Neither calculated nor measured, every value below is a machine-learned model's estimate of what the named method would find. Some random noise has been added.

In the case of the Au (111)/B-ended TiB2 (0001) junction incorporating 5.4 O atoms per square nanometre (remark: not checked against measurements), the relaxed separation energy per unit area from surrogate DFT (r2SCAN) is 0.61 J/m2.
Result for an interstitial Cl atom where a-Zr0.8Sc0.2O1.9 meets Ge (001) (remark: an idealized interface; a learned potential made the glass), surrogate DFT (r2SCAN) level, segregation energy per dopant atom: -2.88 eV.
This section concerns As on the Si sublattice at the Si (111) face beneath a layer of NbPt2 (relaxed from COD 1523673) (remark: an idealized interface), whose bulk-to-interface transfer energy (dopant energy at the best interface site minus that in the semiconductor) in surrogate DFT (r2SCAN) is about -0.7 eV.
Within surrogate hybrid DFT (HSE06), the binding energy (positive if they attract) (between neutral defects) for a N_Sb-Bi_Sb pair in gallium antimonide-I comes to about 0.37 eV.
In the surrogate DFT (r2SCAN) description of the Pt (111)-on-SrF2 (110) interface carrying an amount of Cl equivalent to 1/4 ML (remark: not checked against measurements), the relaxed film-substrate work of separation is 0.1 J/m2.
According to surrogate hybrid DFT (HSE06), the binding energy (positive if they attract) (between neutral defects) for the Co-Si pair (Coᵢ–Si_{Hf}) in HfZrO₄ (HZO) (No. 7, alloy in an ordered configuration) equals 2.88 eV.
Here the pair binding energy for a single Bi atom replacing S next to a vacant S site in 1L MoS2 (remark: all defects neutral) is given by surrogate hybrid DFT (HSE06) as about 1.6 eV.
System: a vacancy whose nearest neighbours include three B and one S in diamond-cubic Ge (Fd-3m); functional: surrogate hybrid DFT (HSE06); vacancy-dopant cluster binding energy (amount by which the neutral cluster lies below all its isolated neutral parts): 2.3 eV.
Q: What is the surrogate hybrid DFT (HSE06) binding energy Eb for neutral defects (positive means attraction) for the vacancy-Sb pair (VO–SbTi) in anatase O2Ti (I41/amd)? A: about 1.0 eV.
Within surrogate hybrid DFT (HSE06), the pairing energy (neutral defects, > 0 is attractive) for the P$_{\mathrm{O}}$–Ti$_{\mathrm{i}}$ center in monoclinic HfO$_2$ comes to 4.2 eV.
